Rough figures, taken from calculations and perturbed at random

approximate HSE06 predicts that the Lu_Hf-Li_i pair in monoclinic HfO2 (remark: some electrons of Lu_Hf–Li_i(-2) may be the host's own; some electrons of Li_i(-1) may be the host's own) has a binding energy (positive if they attract) (Lu_Hf(-1) + Li_i(-1) → Lu_Hf–Li_i(-2)) of 0.03 eV.